Estimates for ideal, clean interfaces

Pm-3m ScAl3(110) on P42/nmc Nb4O5(100); surrogate r2SCAN+rVV10; work of separation W_sep: 2.64 J m⁻²
I4/mmm TiH2(101) on R-3 ZnSnF6(01-12); surrogate r2SCAN+rVV10 (remark: this method failed a lab check: work of separation); work of separation W_sep: 0.84 J m⁻²
LaMg3(110) with a ZrSi2(010) overlayer; surrogate r2SCAN+rVV10; work of separation W_sep: 2.5 J m⁻²
NiAl(110) with an YPd3(111) overlayer; surrogate r2SCAN+rVV10; work of separation W_sep: 3.16 J m⁻²